# Learned estimates of DFT results for possibly hypothetical materials

copper scandium oxide (CuScO2) (space group P63/mmc), H interstitial defect by ML-DFT-HSE06 (remark: further charges may be stable) -> (+/0) thermodynamic transition level above the valence band edge 1.30 eV
Li4CuGa2 (space group P-62m) by ML-r2SCAN, quasi-harmonic to first order -> direction-averaged linear expansion coefficient αL(300 K) computed with the r2SCAN functional 28.1 10⁻⁶/K
Cs2BaTe2 (space group Ibam) by ML-G0W0 with spin-orbit coupling -> predicted VBM–CBM gap 3.59 eV
Sn3TiO8 (space group P-1), pair of Sn_Ti and Ti_Sn antisite defects, charge: 0 by ML-DFT-r2SCAN -> energy cost of swapping two nearby atoms -0.12 eV
Cu2AuGeTe4 (space group I-42m) by ML-r2SCAN+rVV10 -> formation energy from the elements -0.05 eV per atom
alarsite (aluminum orthoarsenate), F at the O position by ML-r2SCAN with HSE06 band edges (remark: further charges may be stable) -> (0/−) thermodynamic transition level above the valence band edge 3.83 eV
Tl5BaTiNbSe8 (space group Pc) by ML-r2SCAN+rVV10 -> incompressibility 23.4 GPa
In0.875Al0.125As/In0.125Al0.875Sb heterostructure on a (001) InP substrate by ML-HSE06 + spin-orbit coupling (remark: this method failed a lab check) -> conduction band discontinuity ΔEc (positive if higher in In0.125Al0.875Sb) 0.85 eV